Q: What does ML-DFT-r2SCAN give for KAg₃In₂ in Cmcm?
A: The predicted VBM–CBM gap is 0.00 eV.